Machine-learning estimates, not calculations

crystal & case & theory & remark & result \\
\hline
m-HfO2 & single Si atom replacing O adjacent to the Co interstitial & ML-estimated HSE06 & shallow levels aren't counted & +2/+1 level, VBM-referenced 2.63 eV \\
3C-SiC & Ni on Si's site next to a vacancy of C & estimated HSE06 & - & binding energy (positive if they attract) (Ni_Si(0) + v_C(+2) → Ni_Si–v_C(+2)) 1.6 eV \\